Estimated by a model fitted to DFT

- ScN(100) [Fm-3m] covered by TbMg(110) [Pm-3m]: ML-r2SCAN+rVV10 (remark: this method failed a lab check: work of separation) work of separation 1.6 J/m²
- Co2Si(100) [Pnma] covered by Cu(110) [Fm-3m]: ML-r2SCAN+rVV10 work of separation 4.32 J/m²
- SrO(100) [Fm-3m] covered by Ru2Si(010) [Pnma]: ML-r2SCAN+rVV10 (remark: this method failed a lab check: work of separation) work of separation 0.95 J/m²
- CaTiO3(001) [Pnma] covered by LaFeO3(100) [Pnma]: ML-r2SCAN+rVV10 work of separation 2.79 J/m²
- LuIr2(111) [Fd-3m] covered by HoHg(111) [Pm-3m]: ML-r2SCAN+rVV10 work of separation 4.13 J/m²
- Au(111)–GeO2(110) (rutile type) interface: ML-r2SCAN+rVV10 (remark: this method failed a lab check: a work of adhesion's change between two substrates) work of separation 0.64 J/m²
- Pm-3m ScPt3(111) on P63/mmc Ru(0001): ML-r2SCAN+rVV10 work of separation 4.33 J/m²
- ZnS(111)B [F-43m] covered by GaP(111)A [F-43m]: ML-r2SCAN+rVV10 work of separation 2.04 J/m²
- RuAl2(001) [Fddd] covered by NbAu2(10-10) [P6/mmm]: ML-r2SCAN+rVV10 (remark: this method failed a lab check: work of separation) work of separation 3.78 J/m²
- LaAlO3(110) [Pm-3m] covered by Cu6Sn5(001) [C2/c]: ML-r2SCAN+rVV10 (remark: this method failed a lab check: work of separation) work of separation 0.99 J/m²
- Ir(001) on MoSi2(101) (molybdenum disilicide structure): ML-r2SCAN+rVV10 (remark: this method has passed no lab check, and failed one on pairs that react) work of separation 5.07 J/m²
- Tm(10-10) [P6_3/mmc] covered by MnPt(001) [P4/mmm]: ML-r2SCAN+rVV10 work of separation 3.32 J/m²
- Os(0001) [P6_3/mmc] covered by Ti3SiC2(0001) [P6_3/mmc]: ML-r2SCAN+rVV10 work of separation 5.55 J/m²
- V3B4(110) [Immm] covered by MoC(10-10) [P-6m2]: ML-r2SCAN+rVV10 work of separation 4.69 J/m²
- CoAl(110)–La-terminated X1 oxyorthosilicate-structured La2SiO5(010) interface: ML-r2SCAN+rVV10 (remark: this method failed a lab check: a work of adhesion's change between two substrates) work of separation 1.16 J/m²
- Ibam Ba2ZnAs2(010) on I41/amd TbVO4(100): ML-r2SCAN+rVV10 work of separation 0.97 J/m²